Estimated by a model fitted to DFT

PtCoO<sub>2</sub>(01-12) with a nickel monosilicide (001) overlayer | surrogate r²SCAN+rVV10 | work of separation: 2.5 J m⁻²
SrGd<sub>2</sub>O<sub>4</sub>(001) with a Ti<sub>3</sub>AlN(110) overlayer | surrogate r²SCAN+rVV10 (remark: this method failed a lab check: work of separation) | work of separation: 2.5 J m⁻²
gadolinium vanadate (100) with a RbNdSe<sub>2</sub>(0001) overlayer | surrogate r²SCAN+rVV10 | work of separation: 0.4 J m⁻²
Pm-3m Ti3AlC(100) on Pna21 ZnCl2(100) | surrogate r²SCAN+rVV10 (remark: this method failed a lab check: work of separation) | work of separation: 1.2 J m⁻²
Cmcm AgCuS(110) on Fd-3m Ge(110) | surrogate r²SCAN+rVV10 | work of separation: 1.1 J m⁻²
diplatinum silicide (112) with a NiMnSb(111) overlayer | surrogate r²SCAN+rVV10 | work of separation: 3.3 J m⁻²
AgMg(110)/tungsten trioxide (010) | surrogate r²SCAN+rVV10 (remark: this method failed a lab check: a work of adhesion's change between two substrates) | work of separation: 1.3 J m⁻²
niobium monoboride (010) with a titanium monoselenide (10-10) overlayer | surrogate r²SCAN+rVV10 | work of separation: 2.6 J m⁻²
indium monoselenide (0001) [P-6m2] with a nickel monoaluminide (110) overlayer | surrogate r²SCAN+rVV10 (remark: this method failed a lab check: work of separation) | work of separation: 0.3 J m⁻²
rubidium hydride (100) with a titanium diselenide (0001) overlayer | surrogate r²SCAN+rVV10 (remark: this method failed a lab check: work of separation) | work of separation: 0.4 J m⁻²
RbAgO(110) with an iron diarsenide (010) overlayer | surrogate r²SCAN+rVV10 | work of separation: 0.4 J m⁻²
molybdenum diboride (10-14) with a palladium(111) overlayer | surrogate r²SCAN+rVV10 | work of separation: 3.9 J m⁻²
zinc selenide (110) with a Sr<sub>2</sub>Nb<sub>5</sub>O<sub>9</sub>(001) overlayer | surrogate r²SCAN+rVV10 (remark: this method failed a lab check: work of separation) | work of separation: 0.8 J m⁻²
CuZn(110)/rhenium diboride (11−20) | surrogate r²SCAN+rVV10 (remark: this method has passed no lab check, and failed one on pairs that react) | work of separation: 3.7 J m⁻²
P6222 NbSi2(0001) on Fm-3m Ar(111) | surrogate r²SCAN+rVV10 (remark: this method failed a lab check: work of separation) | work of separation: 0.2 J m⁻²
nickel monosilicide (001) with a TmTl(100) overlayer | surrogate r²SCAN+rVV10 | work of separation: 3.5 J m⁻²
calcium magnesium nitride (0001) with a gallium fluoride (0001) overlayer | surrogate r²SCAN+rVV10 | work of separation: 0.9 J m⁻²
YCu<sub>5</sub>(0001) with a ruthenium aluminide (100) overlayer | surrogate r²SCAN+rVV10 | work of separation: 4.4 J m⁻²
SrMg<sub>2</sub>As<sub>2</sub>(0001) with an indium arsenide (111)A overlayer | surrogate r²SCAN+rVV10 | work of separation: 0.9 J m⁻²
R-3m Y2C(0001) on R-3m RbErS2(10-14) | surrogate r²SCAN+rVV10 (remark: this method failed a lab check: work of separation) | work of separation: 1.2 J m⁻²
Fm-3m Rh(110) on Pm-3m Ba3SnO(100) | surrogate r²SCAN+rVV10 | work of separation: 2.7 J m⁻²
cuprous oxide (111) with a 4H silicon carbide (0001)A overlayer | surrogate r²SCAN+rVV10 | work of separation: 2.8 J m⁻²
Fm-3m ThGe(100) on P4/mmm Ba2Nb5O9(001) | surrogate r²SCAN+rVV10 | work of separation: 2 J m⁻²
ZrIr<sub>3</sub>(100) with a chromium dioxide (100) overlayer | surrogate r²SCAN+rVV10 | work of separation: 2.9 J m⁻²
Pt<sub>5</sub>Se<sub>4</sub>(001) with a cobalt distannide (110) overlayer | surrogate r²SCAN+rVV10 | work of separation: 1.2 J m⁻²
KLaTe<sub>2</sub>(0001) with a zirconium dodecaboride (111) overlayer | surrogate r²SCAN+rVV10 (remark: this method failed a lab check: work of separation) | work of separation: 0.6 J m⁻²
tungsten disilicide (001) with a vanadium(110) overlayer | surrogate r²SCAN+rVV10 | work of separation: 4.8 J m⁻²
SrPd<sub>5</sub>(0001) with a copper(100) overlayer | surrogate r²SCAN+rVV10 | work of separation: 3.5 J m⁻²
AuSn(0001) with an actinium dihydride (111) overlayer | surrogate r²SCAN+rVV10 | work of separation: 2.7 J m⁻²
LiPd(10-11) with a SrSn(010) overlayer | surrogate r²SCAN+rVV10 | work of separation: 1.2 J m⁻²
Ba<sub>4</sub>Sb<sub>2</sub>O(001) with a LaCuO<sub>3</sub>(11-20) overlayer | surrogate r²SCAN+rVV10 (remark: this method failed a lab check: work of separation) | work of separation: 1.6 J m⁻²
Ca<sub>2</sub>AsI(10-14) with a MnPd(001) overlayer | surrogate r²SCAN+rVV10 (remark: this method failed a lab check: work of separation) | work of separation: 1.3 J m⁻²